{"formula": "K2B12H12", "sg": "Fm-3, cubic", "xc": "ML-r²SCAN", "e⁻ polaron binding energy [meV]": 75}
{"formula": "Tm2Sr5BaP3IO16", "sg": "P-1, triclinic", "xc": "ML-r²SCAN", "e⁻ polaron binding energy [meV]": 161}
{"formula": "KCo2Se3 (potassium cobalt selenide)", "sg": "I41md, tetragonal", "xc": "ML-r2SCAN+rVV10 and r2SCAN", "e⁻ polaron binding energy [meV]": 21}
{"formula": "CdZnGe2As4", "sg": "I-4", "xc": "ML-r²SCAN", "e⁻ polaron binding energy [meV]": 1}
{"formula": "MgSr2Si2O7", "sg": "P21/c, monoclinic", "xc": "ML-r²SCAN", "e⁻ polaron binding energy [meV]": 153}
{"formula": "Cs3CaCl5 (cesium calcium chloride)", "sg": "I4/mcm, tetragonal", "xc": "ML-r2SCAN+rVV10 and r2SCAN", "e⁻ polaron binding energy [meV]": 87}
{"formula": "InTiTaO6 (indium titanium tantalum oxide)", "sg": "P42nm, tetragonal", "xc": "ML-r²SCAN", "e⁻ polaron binding energy [meV]": 234}
{"formula": "Ge2SnSe3F2", "sg": "Pnma, orthorhombic", "xc": "ML-r²SCAN", "e⁻ polaron binding energy [meV]": 40}
{"formula": "Na4GeS4", "sg": "P-421c", "xc": "ML-r²SCAN", "e⁻ polaron binding energy [meV]": 72}
{"formula": "SrLa2SnO6 (strontium lanthanum tin oxide)", "sg": "R3, rhombohedral", "xc": "ML-r²SCAN", "e⁻ polaron binding energy [meV]": 130}
{"formula": "BaSrIn8O14", "sg": "I4/m", "xc": "ML-r²SCAN", "e⁻ polaron binding energy [meV]": 81}
{"formula": "YAsSe4", "sg": "P-1, triclinic", "xc": "ML-r2SCAN+rVV10 and r2SCAN", "e⁻ polaron binding energy [meV]": 20}
{"formula": "K2NaInP2 (potassium sodium indium phosphide)", "sg": "Ibam, orthorhombic", "xc": "ML-r2SCAN+rVV10 and r2SCAN", "e⁻ polaron binding energy [meV]": 24}
{"formula": "InAlMgGeS5", "sg": "P2, monoclinic", "xc": "ML-r2SCAN+rVV10 and r2SCAN", "e⁻ polaron binding energy [meV]": 57}
{"formula": "C16H12N2S", "sg": "P-1, triclinic", "xc": "ML-r²SCAN", "e⁻ polaron binding energy [meV]": 86}
{"formula": "BaAlS3 (barium aluminum sulfide)", "sg": "P1, triclinic", "xc": "ML-r2SCAN+rVV10 and r2SCAN", "e⁻ polaron binding energy [meV]": 85}